KBiO₂ (space group C2/c, no. 15)
functional: ML-HSE06
electronic permittivity: 3.78

SnS (space group Pnma, no. 62)
functional: ML-HSE06, on the structure from r2SCAN+rVV10
electronic permittivity in HSE06: 12.1

KCl2·H2O (space group Pnma)
functional: ML-r²SCAN
electronic permittivity: 2.41

Ba₂MnTiS₆ (space group R-3m, no. 166)
functional: ML-HSE06
electronic permittivity: 11.2

ZnIn₂ZrN₄ (space group Pmn2₁, no. 31)
functional: ML-r²SCAN
electronic permittivity by r2SCAN: 6.64

LiGeNaO₃ (space group P6₃, no. 173)
functional: ML-HSE06
electronic permittivity: 2.62

As(HCO₂)₃ (space group R3m, no. 160)
functional: ML-HSE06
electronic permittivity: 2.45

Ba₂GaTaO₆ (space group Fm-3m, no. 225)
functional: ML-HSE06
electronic permittivity: 4.27

Li₈PNb₇O₂₄ (space group R3, no. 146)
functional: ML-r²SCAN
electronic permittivity: 4.74

Pb2CoTeO6 (space group P21)
functional: ML-PBEsol+U
electronic permittivity: 5.99

KPB₃ (space group P4/mbm, no. 127)
functional: ML-r²SCAN
electronic permittivity by r2SCAN: 5.26

CuNi4O5 (space group I4/m)
functional: ML-HSE06
electronic permittivity: 5.44

ordered GaSb₀.₂As₀.₈ (space group I-4, no. 82)
functional: ML-r²SCAN
electronic permittivity by r2SCAN: 12.4

LiMg₆InS₈ (space group Fm-3m, no. 225)
functional: ML-r²SCAN
electronic permittivity by r2SCAN: 5.26

NaGd₂AgS₄ (space group C2/c, no. 15)
functional: ML-r²SCAN
electronic permittivity: 6.03

CsHoHgO₃ (space group Cmcm, no. 63)
functional: ML-r2SCAN and r2SCAN+rVV10
electronic permittivity: 3.82